Estimated by a model fitted to DFT

beta-Si3N4 [P63/m], complex of Sn substituting for Si and interstitial Li by surrogate HSE06 → binding energy (positive if they attract) (Sn_Si(-2) + Li_i(+1) → Sn_Si–Li_i(-1)) 1.97 eV